A fitted model's guesses for possibly hypothetical materials.

[ML-r2SCAN with HSE06 band edges] Hf2Pd/ZnTe(001) interface (remark: this method failed a lab check): electron injection barrier = 1.16 eV
[ML-r2SCAN+U] Ga4NiFe3(PO4)4 (Pm), neutral missing O atom (VO), O-rich growth conditions: defect formation enthalpy ΔH_f = 4.28 eV
[ML-r2SCAN with hybrid band edges] amorphous Lu0.9Al0.1O1.5 on 4H-SiC (remark: a learned potential made the glass; this method failed a lab check): electron tunneling barrier = 0.15 eV
[ML-HSE06 + SOC] In0.625Ga0.375As–In0.3125Ga0.6875P heterointerface, strained to GaAs (001) (remark: this method failed a lab check): valence band offset of In0.625Ga0.375As with respect to In0.3125Ga0.6875P = 0.63 eV
[ML-DFT-r2SCAN] Zr6Sc3Sb4N (Pmc2_1): compression modulus = 108 GPa
[ML-DFT-r2SCAN] RbTbZnTe3 (Cmcm) (remark: without LO-TO splitting): highest phonon wavenumber at q = 0 (without LO–TO splitting) = 184 1/cm
[ML-DFT-r2SCAN] BaPoO3 (R3m) (remark: without LO-TO splitting): highest phonon wavenumber at q = 0 (without LO–TO splitting) = 561 1/cm
[ML-DFT-HSE06] melt-quenched amorphous LaSiTaON (19.6 at.% La, 16.8 at.% Si, 3.6 at.% Ta, 36 at.% O and 24 at.% N) (remark: a learned potential made the glass): predicted electronic gap counting tail states = 3.86 eV